These calculated values have been blurred a little, so none is exact.

The approximate DFT-HSE06 energy relative to the main interface site (as an interstitial, in the interior of Si) for Br_i at the Si0.5Ge0.5/Si(110) heterointerface (1.19 x 10^14 cm^-2) (remark: another sort of site lies lower; the alloy is an ordered stand-in) is about 0.2 eV.
For substitutional Ge on the Al or In site at the In0.5Al0.5As/InP(001) heterointerface (1.43 x 10^14 cm^-2), we find the approximate DFT-HSE06 partition energy (inside In0.5Al0.5As less inside InP) to be about -0.18 eV.
The approximate DFT-r2SCAN prediction for the lowest energy found relative to the nearest pair (charge +2, 2.52 Å apart) of the (P_C–P_C) defect complex in cubic C (Fd-3m) is -1.9 eV.
Density functional theory with approximate r2SCAN with HSE06 band edges puts the electron barrier for Ru/β-Ga2O3(100) (remark: this method failed its lab check) at 0.9 eV.
According to approximate HSE06 + spin-orbit coupling, the segregation energy from the bulk for a substitutional aluminum impurity at the a-Ti0.62(Si,Ge)0.38-on-Si0.5Ge0.5 contact (sample 2, atomic plane 2, Si site 1, first shell of 2 Ge and 2 Si) equals about -0.70 eV.
For P incorporated on Ge or Si sites at the boundary between the Si0.5Ge0.5 layer and the underlying Si(001) (1.69 x 10^14 cm^-2) (remark: the alloy is an ordered stand-in), approximate DFT-HSE06 gives the partition energy (inside Si0.5Ge0.5 less inside Si) as about 0.0 eV.
